Values estimated by a neural network for real and hypothetical materials

According to ML-PBE0, orthorhombic Gd2GeO5 [Cmc21] has an electronic part of the relative permittivity (εel) of 3.46.

At the ML-r²SCAN+rVV10 level, amorphous indium gallium germanium oxide (Ga/(In+Ga+Ge) = 0.12, Ge/(In+Ga+Ge) = 0.06) (remark: a learned potential made the glass) shows a Young modulus of 108 GPa.

According to ML-r²SCAN, amorphous Si-Ti-Ta-O-N (cation ratio Si:Ti:Ta = 51:37:12, N/(N+O) = 0.12) (remark: a learned potential made the glass) has an estimated band gap including tail states of 2.49 eV.

According to ML-r²SCAN, the (301) surface of BaZn2F6 [Pnma] has a surface energy γ of 0.58 J m⁻².

At the ML-HSE06, on the structure from r²SCANh level, monoclinic C4H7KO6 [Cc] shows an ion-clamped dielectric constant from the HSE06 hybrid functional of 2.30.

At the ML-r²SCAN+rVV10 with HSE06 band edges level, Xe (100) on Ca2GeO4 (010) shows a valence band step from the substrate to the film of -1.53 eV.

According to ML-HSE06 on a learned potential's paths, migration of the magnesium interstitial in tetragonal MgCdGa4S8 [I4mm] (ion charge: 2, path: the easiest) has an activation barrier for hopping of 0.82 eV.

According to ML-r²SCAN+rVV10, amorphous Ge29Te32S39 (remark: a learned potential made the glass) has a dens. of 4.03 g/cm^3.

According to ML-HSE06 + spin-orbit coupling, an AlAs0.4375P0.5625/Al0.5Ga0.5As heterostructure grown on GaAs0.9375P0.0625(001) (remark: this method failed a lab check) has a conduction band step from the first layer to the second layer of 0.53 eV.

At the ML-r²SCAN+rVV10 with HSE06 band edges level, P_S in orthorhombic SrLaAgO2S [Cmcm] (Δμ at the growth limit of lowest defect ΔHf) (remark: further charges may be stable) shows a formation energy (EF = Eg/2) of 3.24 eV.

At the ML-r²SCAN level, rhombohedral Ca2Rh2As [R-3m] shows an estimated energy gap of 0.00 eV.

According to ML-r²SCAN, trigonal K3PaTa2O9 [P-3m1] has an average electron effective mass of 2.38 m_0.

At the ML-r²SCAN+rVV10 level, the MoSb2Te2Pd2 homobilayer (remark: this method failed a lab check) shows a W_sep of 0.489 J m⁻².

At the ML-r²SCAN level, the (110) surface of MgPdAl [Imma] shows a workfunction of 4.04 eV.

According to ML-r²SCAN+rVV10, amorphous GaSiGeOx (Ga:Si:Ge = 53:25:22) (remark: a learned potential made the glass) has a dens. of 4.02 g/cm^3.

At the ML-r²SCAN+rVV10 level, amorphous TiHfNbOx (Ti:Hf:Nb = 49:26:25) (remark: a learned potential made the glass) shows a Young modulus of 115 GPa.

At the ML-r²SCAN level, orthorhombic Ca2PtH4 [Pmmn] (remark: without LO-TO splitting) shows a highest optical phonon frequency at Γ of 1788 cm⁻¹.

At the ML-r²SCAN+rVV10 level, C10H8ClN3O2 [P-1] shows a hole effective mass mp* of 7.7 m_0.

At the ML-r²SCAN level, orthorhombic Pt2Mg4RhCu [Amm2] shows a bulk modulus of 113 GPa.

At the ML-r²SCAN level, monoclinic ZrFe2Sn [C2] shows a free-carrier plasma frequency of 1.99 eV.

According to ML-HSE, amorphous Ge-Al-O-N (cation ratio Ge:Al = 84:16, N/(N+O) = 0.4) (remark: a learned potential made the glass) has an estimated band gap including tail states of 3.51 eV.

According to an ML model of a learned potential, amorphous As–Sb–Se (42 at.% As, 20 at.% Sb and 38 at.% Se) has a dens. of 4.81 g/cm^3.

According to ML-r²SCAN+rVV10 with HSE06 band edges, interstitial F in Sr2GeSe4 [Ama2] (in the growth that favours it most) (remark: further charges may be stable) has a formation energy (EF = Eg/2) of 1.19 eV.

At the ML-HSE06 + spin-orbit coupling level, an In0.0625Al0.0625Ga0.875As0.9375Sb0.0625/In0.125Al0.6875Ga0.1875P heterostructure grown on GaAs(001) (remark: this method failed a lab check) shows a valence band step from the second layer to the first layer of 0.87 eV.

At the ML model of the study of adsorption in HSE06+D4 (starting from r²SCAN+rVV10's structures) level, the (10-11) surface of Sc17Co6Sn3Pt [R3m] shows a CO adsorption energy (HSE06+D4) of -3.09 eV.

According to ML-r²SCAN, an isolated V impurity in face-centered cubic Ru has a solution energy relative to the elemental solute of -0.92 eV.

According to ML-r²SCAN, from the Fermi surface, orthorhombic Gd3Ag4Zn4 [Immm] has an average plasma frequency of 3.90 eV.

At the ML-r²SCAN level, Mg4CoAs4 [I4/m] shows an estimated energy gap of 0.00 eV.

According to ML-r²SCAN+rVV10, Fm-3m Co2FeAl(111) on P63/mmc LiNbO2(0001) (remark: this method failed a lab check) has an ideal work of separation of 1.73 J m⁻².

According to ML-r²SCAN, orthorhombic K5Na8Sb3Se14 [Pmm2] has a shear elastic modulus of 8.9 GPa.

According to ML-r²SCAN with HSE06 band edges, Mo3Si deposited on Ge (111) (remark: this method failed a lab check) has an electron Schottky barrier of 0.61 eV.

According to ML-r²SCAN, triclinic GaPOSe3 [P1] has an estimated energy gap of 2.31 eV.